A fitted model's guesses (not simulated directly)

Ca₂AsI (space group No. 15) was studied in ML-hybrid DFT (HSE06), where its predicted band gap with spin-orbit coupling equals 2.2 eV.

Within ML-r2SCAN+rVV10, against HSE06's band edges, a Be atom occupying an Al lattice site (BeAl) in AlSCl₇ (trichlorosulfonium tetrachloroaluminate) (space group No. 7) is found to have a defect's deepest level, from the nearer band edge of 1.8 eV.

Within ML-r2SCAN+rVV10, Co3Ge8Rh4C (space group P1) is found to have a states at Fermi level of 0.25 per eV per atom.

Co₂InPt₇ (space group No. 139) was studied in ML-DFT (r2SCAN), where its reflectance (550 nm) equals 65 %.